# Predictions of a model fitted to DFT for possibly hypothetical materials (not first-principles results)

ML-r2SCAN+rVV10 gives P42/mnm RuO2(100) on Fm-3m Cs2PtCl6(111) (remark: this method failed a lab check) a work of separation of 0.3 J/m².